* Rb2AgRhBr6 (space group P-3m1): ML-r2SCAN + SOC valence spin splitting 0.0 meV
* Mg2Sb9Ni (space group P4/mmm): ML-DFT (r2SCAN) interband ε2 (0.75 eV) 88